Estimated by a model fitted to DFT

ML-estimated r2SCAN+rVV10 run on anti-ThCr2Si2-type Gd₂BiO₂(103) on a rhombohedral Bi(0001) substrate finished: ideal work of separation = 0.5 J/m²
ML-estimated r2SCAN+rVV10 run on CuZn(110) on YTaO4(010) (M′-fergusonite structure) (remark: this method failed a lab check: a work of adhesion's change between two substrates) finished: ideal work of separation = 0.5 J/m²
ML-estimated r2SCAN+rVV10 run on L12 VIr₃(100) on a hexagonal ScTe(101̄1) substrate finished: ideal work of separation = 3.8 J/m²
ML-estimated r2SCAN+rVV10 run on I41md TaAs(103) on Cmcm DyCl3(010) (remark: this method failed a lab check: work of separation) finished: ideal work of separation = 0.2 J/m²
ML-estimated r2SCAN+rVV10 run on cubic FeNi₃(100) on a cubic Fe₄N(100) substrate finished: ideal work of separation = 5.8 J/m²
ML-estimated r2SCAN+rVV10 run on bcc Cs(110) on an α-Cr₂O₃(0001) substrate (remark: this method failed a lab check: work of separation) finished: ideal work of separation = 1.6 J/m²
ML-estimated r2SCAN+rVV10 run on Pa-3 MgSe2(110) on P-4m2 CdZnTe2(112) [zincblende (110)] finished: ideal work of separation = 0.8 J/m²
ML-estimated r2SCAN+rVV10 run on cubic LaZn(110) on a hexagonal PtSn(101̄1) substrate finished: ideal work of separation = 2.9 J/m²
ML-estimated r2SCAN+rVV10 run on Pnma YScO3(001) on R-3m KLaTe2(11-20) finished: ideal work of separation = 0.9 J/m²
ML-estimated r2SCAN+rVV10 run on hexagonal Mg(0001) on a cubic ZrMo₂(100) substrate finished: ideal work of separation = 2.4 J/m²
ML-estimated r2SCAN+rVV10 run on W(110) bonded to SrMoO₄(112) (scheelite type) (remark: this method failed a lab check: a work of adhesion's change between two substrates) finished: ideal work of separation = 1.2 J/m²
ML-estimated r2SCAN+rVV10 run on I4/mcm CuAl2(101) on P63/mmc NiSb(10-10) finished: ideal work of separation = 1.7 J/m²
ML-estimated r2SCAN+rVV10 run on Pt(111) on TiAl-ended Ti3AlN(111) (antiperovskite structure) (remark: this method has passed no lab check, and failed one on pairs that react) finished: ideal work of separation = 5.8 J/m²
ML-estimated r2SCAN+rVV10 run on Y(0001) bonded to Zr-ended ZrB₂(0001) (aluminium diboride type) (remark: this method has passed no lab check, and failed one on pairs that react) finished: ideal work of separation = 2.9 J/m²
ML-estimated r2SCAN+rVV10 run on Na(110) bonded to MoN(101̄1) (δ-MoN type) (remark: this method has passed no lab check, and failed one on pairs that react) finished: ideal work of separation = 1.4 J/m²
ML-estimated r2SCAN+rVV10 run on Sb(0001) bonded to MoO₃(100) (molybdite type) (remark: this method failed a lab check: a work of adhesion's change between two substrates) finished: ideal work of separation = 0.4 J/m²
ML-estimated r2SCAN+rVV10 run on Fm-3m Cs2GeF6(110) on F-43m HoNiSb(110) finished: ideal work of separation = 0.7 J/m²
ML-estimated r2SCAN+rVV10 run on γ-Sr₂GeSe₄(100) on a tetragonal CuGaS₂(110) substrate finished: ideal work of separation = 0.7 J/m²
ML-estimated r2SCAN+rVV10 run on cubic CdS(100) on a tetragonal BaTiO₃(100) substrate finished: ideal work of separation = 1.1 J/m²
ML-estimated r2SCAN+rVV10 run on rhombohedral NaTlO₂(101̄4) on a rock-salt CdO(100) substrate finished: ideal work of separation = 1.5 J/m²
ML-estimated r2SCAN+rVV10 run on Ca(001) bonded to NaTaO₃(120) (orthorhombic perovskite type) (remark: this method failed a lab check: a work of adhesion's change between two substrates) finished: ideal work of separation = 1.3 J/m²
ML-estimated r2SCAN+rVV10 run on hexagonal WC(112̄0) on a cubic YMg(100) substrate finished: ideal work of separation = 3.4 J/m²
ML-estimated r2SCAN+rVV10 run on P-3m1 Ni2In3(01-11) on Fm-3m ZrB12(111) finished: ideal work of separation = 2.7 J/m²
ML-estimated r2SCAN+rVV10 run on I41md NbP(001) on Fm-3m TbTe(100) finished: ideal work of separation = 2.1 J/m²
ML-estimated r2SCAN+rVV10 run on R-3c LaCuO3(11-20) on P63/mmc Ti(10-11) finished: ideal work of separation = 8 J/m²
ML-estimated r2SCAN+rVV10 run on cubic TaIr₃(100) on a cubic ZnGa₂O₄(100) substrate (remark: this method failed a lab check: work of separation) finished: ideal work of separation = 3.1 J/m²
ML-estimated r2SCAN+rVV10 run on Pm-3m LuMg(111) on P63/mmc Ti2AlN(0001) finished: ideal work of separation = 2.8 J/m²
ML-estimated r2SCAN+rVV10 run on bcc W(100) on a cubic TbHg(110) substrate finished: ideal work of separation = 3.5 J/m²
ML-estimated r2SCAN+rVV10 run on zinc-blende ZnTe(111)A on a trigonal CaCd₂As₂(0001) substrate finished: ideal work of separation = 0.3 J/m²
ML-estimated r2SCAN+rVV10 run on I-42m V3S(101) on Fd-3m HfMo2(111) finished: ideal work of separation = 4.6 J/m²
ML-estimated r2SCAN+rVV10 run on Im-3m Na(110) on Fm-3m NbN(100) finished: ideal work of separation = 0.7 J/m²
ML-estimated r2SCAN+rVV10 run on P-3m1 BaMg2Sb2(0001) on P3121 GeO2(10-11) finished: ideal work of separation = 1.9 J/m²